## BaCu₂SnSeS₃ in P1
ML-r2SCAN+rVV10 results
conduction-band effective mass: 0.35 m0